Ni2Si/AlN(000-1) contact
functional: ML-r2SCAN with HSE06 band edges
remark: this method failed a lab check
hole barrier: 3.21 eV

HfNi2Si2 on Ga2AsP(110)
functional: ML-r2SCAN with HSE06 band edges
remark: this method failed a lab check
hole barrier: 0.78 eV

Pd2Ge/GaAs(110) contact
functional: ML-r2SCAN with HSE06 band edges
remark: this method failed a lab check
hole barrier: 0.52 eV

TaNi2Ga/Ga2AsSb(110) contact
functional: ML-r2SCAN with HSE06 band edges
remark: this method failed a lab check
hole barrier: 0.35 eV

NbC/β-Ga2O3(100) contact
functional: ML-r2SCAN with HSE06 band edges
remark: this method failed a lab check
hole barrier: 4.08 eV

CoGa/AlGaN2(10-10) contact
functional: ML-r2SCAN with HSE06 band edges
remark: this method failed a lab check
hole barrier: 2.42 eV

RuZn3/Si(111) contact
functional: ML-r2SCAN with HSE06 band edges
remark: this method failed a lab check
hole barrier: 0.56 eV

Au2Pb on AlN(000-1)
functional: ML-r2SCAN with HSE06 band edges
remark: this method failed a lab check
hole barrier: 1.87 eV

Ni2Ga3 on α-Ga2O3(11-20)
functional: ML-r2SCAN with HSE06 band edges
remark: this method failed a lab check
hole barrier: 3.82 eV

Ta5As4 on Si(001), with segregated W
functional: ML-r2SCAN with HSE06 band edges
remark: this method failed a lab check
hole barrier: 0.61 eV

NiSb/Si(110) contact, with segregated Ge
functional: ML-r2SCAN with HSE06 band edges
remark: this method failed a lab check
hole barrier: 0.59 eV

TaCo2Ga on SiGe(110)
functional: ML-r2SCAN with HSE06 band edges
remark: this method failed a lab check
hole barrier: 0.44 eV